Surrogate-model predictions

estimated HSE predicts that a defect pair of a lithium dopant on a titanium site and an arsenic dopant on a titanium site in anatase (TiO₂) has a binding energy Eb ((As_Ti–Li_Ti)[-4] from As_Ti[-1] + Li_Ti[-3], positive = bound) of 0.01 eV.
ML-HSE gives a defect pair of sodium at an interstitial site and hydrogen at an interstitial site in cubic Sc₂O₃ a binding energy Eb (n-type limit, EF = Ec, positive = bound) of 0.21 eV.
surrogate HSE gives a vacancy of O next to interstitial C in wurtzite BeO (P63mc) a binding energy Eb ((V_O–Cᵢ)[+4] from V_O[+2] + Cᵢ[+2], positive = bound) of -1.01 eV.
ML-HSE gives a defect pair of iron at an interstitial site and a tellurium dopant on an oxygen site in argutite (GeO₂) (remark: shallow levels aren't counted) a trap level Et − Ev (+4/+3) of 0.57 eV.
estimated HSE gives a defect pair of a rhenium dopant on a zirconium site and a niobium dopant on a zirconium site in baddeleyite (ZrO₂) a binding energy Eb (neutral pair from neutral constituents, positive = bound) of 0.15 eV.
surrogate r²SCAN predicts that migration of the niobium interstitial in orthorhombic Si₂N₂O (Cmc2₁) (orthorhombic, q = +2) has a migration barrier of 0.9 eV.
surrogate HSE predicts that a defect pair of nickel at an interstitial site and a hafnium dopant on a tungsten site in 2H-WSe₂ (P6₃/mmc) has a binding energy Eb (n-type limit, EF = Ec, positive = bound) of 0.38 eV.
ML-estimated r²SCAN gives Au migration by the interstitial mechanism in BN (F-43m) (zinc-blende, charge +1) a migration barrier of 1.23 eV.